Surrogate-model predictions

{"compound": "hafnium digermanide (010) (Cmcm)/Sr3SnO(100) (Pm-3m) interface", "method": "ML-estimated r2SCAN+rVV10", "ideal work of separation (W_sep) [J m-2]": 2.05}
{"compound": "R-3c Ga2O3(01-12) on Pnma Sr2Si(001)", "method": "ML-estimated r2SCAN+rVV10", "ideal work of separation (W_sep) [J m-2]": 1.8}
{"compound": "P-31c Ti6O(0001) on I4/mcm RbN3(001)", "method": "ML-estimated r2SCAN+rVV10", "remark": "this method failed a lab check: work of separation", "ideal work of separation (W_sep) [J m-2]": 2.54}
{"compound": "V3Sb(110) (Pm-3n)/ScNi2(110) (Fd-3m) interface", "method": "ML-estimated r2SCAN+rVV10", "ideal work of separation (W_sep) [J m-2]": 5.93}